crystal  symmetry  method  static dielectric constant κ
Li7O6V  R3  ML-r2SCANh  13